Tb3Sc2MnCo3 (space group P42mc) by ML-r2SCAN → C44 33.6 GPa
Mg3Rh(CV)3 (space group P63/m) by ML-r2SCAN → C44 64.1 GPa
ordered YAs0.8P0.2 (space group P63mc) by ML-r2SCAN+rVV10 → C44 59.6 GPa
Ac2CoF8 (space group C2/m) by ML-r2SCAN+U → C44 27.1 GPa
PbMnFeF7 (space group C2) by ML-r2SCAN+U → C44 25.5 GPa
C8H8CuN2O6 (space group P21/c) by ML-r2SCAN+rVV10 → C44 11.8 GPa
Cu2RhInO4 (space group P-3m1) by ML-r2SCAN → C44 19.2 GPa
ZrMn6AlGe5 (space group P-6m2) by ML-r2SCAN → C44 88.5 GPa